Im-3m Fe(110) on P63mc BeO(10-10) by ML-r²SCAN+rVV10 with HSE06 band edges (remark: this method failed a lab check) -> Schottky barrier height for electrons 4.92 eV
Ag₃Sn(001)/Ba₂PdF₆(111) by ML-r²SCAN+rVV10 with HSE06 band edges (remark: this method failed a lab check) -> Schottky barrier height for electrons 1.42 eV
TaS₃(101̄)/Li₃P(0001) by ML-r²SCAN+rVV10 with HSE06 band edges (remark: this method failed a lab check) -> Schottky barrier height for electrons 0.95 eV
P6/mmm ThNi2(10-10) on F-43m GaSb(110), fit 2 by ML-r²SCAN+rVV10 with HSE06 band edges (remark: this method failed a lab check) -> Schottky barrier height for electrons 0.45 eV
ZrSi₂(001)/SrMg₂Bi₂(0001) by ML-r²SCAN+rVV10 with HSE06 band edges (remark: this method failed a lab check) -> Schottky barrier height for electrons 0.83 eV
W₂C(010)/NdPdBi(110) by ML-r²SCAN+rVV10 with HSE06 band edges (remark: this method failed a lab check; 4f levels left out) -> Schottky barrier height for electrons 0.25 eV
Cd(101̄0)/InGaZnO₄(112̄0) by ML-r²SCAN+rVV10 with HSE06 band edges (remark: this method failed a lab check) -> Schottky barrier height for electrons 0.12 eV
ScRh₃(100)/MgF₂(100), coincidence cell 2 by ML-r²SCAN+rVV10 with HSE06 band edges (remark: this method failed a lab check) -> Schottky barrier height for electrons 2.58 eV
P63/mmc Zr(10-11) on Pa-3 SrN2O6(100) by ML-r²SCAN+rVV10 with HSE06 band edges (remark: this method failed a lab check) -> Schottky barrier height for electrons 0.85 eV
Ni(111)/KZnF₃(100) by ML-r²SCAN+rVV10 with HSE06 band edges (remark: this method failed a lab check) -> Schottky barrier height for electrons 2.86 eV
TmIn₃(111)/BaZrO₃(100) by ML-r²SCAN+rVV10 with HSE06 band edges (remark: this method failed a lab check; 4f levels left out) -> Schottky barrier height for electrons 0.65 eV
Pm-3m YZn(100) on Pnma Sb2Se3(100) by ML-r²SCAN+rVV10 with HSE06 band edges (remark: this method failed a lab check) -> Schottky barrier height for electrons 0.41 eV
Fm-3m Au(100) on P63/m LaBr3(10-10) by ML-r²SCAN+rVV10 with HSE06 band edges (remark: this method failed a lab check) -> Schottky barrier height for electrons 1.56 eV
P4/mmm TaRu(111) on Fdd2 Au2O3(110) by ML-r²SCAN+rVV10 with HSE06 band edges (remark: this method failed a lab check) -> Schottky barrier height for electrons 1.15 eV
Co₂Si(100)/SnS₂(0001) by ML-r²SCAN+rVV10 with HSE06 band edges (remark: this method failed a lab check) -> Schottky barrier height for electrons 0.54 eV
Ta₅B₆(010)/ZnSb₂O₆(100) by ML-r²SCAN+rVV10 with HSE06 band edges (remark: this method failed a lab check) -> Schottky barrier height for electrons -0.46 eV